Surrogate-model predictions

Ag (111)/BaAgSb (0001) was studied in ML-estimated r2SCAN+rVV10 (remark: this method failed a lab check: work of separation), where its interface separation energy equals 0.7 J m-2. Within ML-estimated r2SCAN+rVV10, HfIr3 (111)/NdCd (110) is found to have an interface separation energy of 3.4 J m-2. Within ML-estimated r2SCAN+rVV10, P63/mmc Ru(10-11) on I4122 CdAs2(100) (remark: this method failed a lab check: work of separation) is found to have an interface separation energy of 2.5 J m-2. the wolframite-structured ZnWO4 (010)–Pb (001) interface was studied in ML-estimated r2SCAN+rVV10 (remark: this method failed a lab check: a work of adhesion's change between two substrates), where its work of interfacial separation per unit area equals 0.4 J m-2. Co2MnSi (110)/AuSn (0001) was studied in ML-estimated r2SCAN+rVV10, where its interface separation energy equals 2.4 J m-2. Within ML-estimated r2SCAN+rVV10, NbO (100)/NbGe2 (0001) is found to have an interface separation energy of 3.7 J m-2. Within ML-estimated r2SCAN+rVV10, YB2 (11-20)/ZrTe3 (001) is found to have an interface separation energy of 1.9 J m-2. BaTe3 (100)/Ag2BaS2 (10-11) was studied in ML-estimated r2SCAN+rVV10, where its interface separation energy equals 0.4 J m-2.